Machine-learning estimates, not calculations

1. 4H-SiC, Mg_Si-Si_C complex: surrogate HSE06 binding energy with the Fermi level at the conduction band's bottom -0.3 eV
2. wurtzite ZnO, nearest-neighbour configuration of an extra Li atom between lattice sites and Si on the Zn sublattice: estimated HSE06 binding energy of the +3 complex -1.03 eV
3. zincblende ZnTe, complex formed by vanadium in an interstitial position and a W-for-Zn substitution: ML-HSE06 (remark: shallow levels aren't counted) trap depth E_c − E_t (3+/2+) 2.18 eV
4. alpha-quartz GeO2 (P3121), Co_i interstitial paired with a cobalt atom at an interstitial site: ML-HSE06 (remark: shallow levels aren't counted) position of the +2/0 level above the VBM 4.06 eV
5. α-quartz SiO2, substitutional Lu on the Si sublattice beside B in place of one Si atom: ML-HSE06 charge-conserving binding energy for B_Si(0) + Lu_Si(+1) → B_Si–Lu_Si(+1) 1.77 eV
6. wurtzite GaN, P_N + V_N complex, q = +3: ML-predicted r2SCAN migration barrier 3.23 eV
7. β-Ga2O3, extra, interstitial Co atom beside substitutional Cl on the O sublattice: ML-HSE06 binding energy of the pair in charge state +3 -0.96 eV
8. anatase TiO2 (I41/amd), I on O's site next to N on O's site: estimated HSE06 defect-pair binding energy for I_O(+1) + N_O(+7) → I_O–N_O(+8) -0.62 eV
9. cubic BAs, F on As's site next to a vacancy of B: ML-HSE06 (remark: shallow levels aren't counted) 0/-1 ionization level above the VBM 0.7 eV
10. monoclinic ZrO2, interstitial F as a nearest neighbour of substitutional S on the O site: ML-HSE06 (remark: shallow levels aren't counted) transition level below conduction band (+6/+5) 4.88 eV
11. c-Si, Se replacing a Si atom next to an extra, interstitial H atom: ML-predicted HSE06 association energy for Se_Si(0) + H_i(+1) → Se_Si–H_i(+1) 1.77 eV
12. α-Al2O3 (R-3c), Hf on Al's site next to Sb on Al's site: ML-HSE06 (remark: shallow levels aren't counted) thermodynamic charge transition level (+1/0) from the valence band 6.13 eV
13. diamond, Co_C with a neighbouring V_C in charge state +2: ML-r2SCAN activation energy for migration 7.14 eV
14. zinc-blende ZnSe, Cd_Zn-Ti_Zn pair: estimated HSE06 (remark: shallow levels aren't counted) location of ε(+1/0) above the valence band edge 1.62 eV
15. c-In2O3, one Cu atom in an interstitial position adjacent to the Sn_In substitutional defect: ML-estimated HSE06 binding energy of the complex formed via Sn_In(+1) + Cu_i(+1) → Sn_In–Cu_i(+2) -0.3 eV
16. germanium, interstitial Mn atom, q = +3: estimated r2SCAN migration barrier 0.67 eV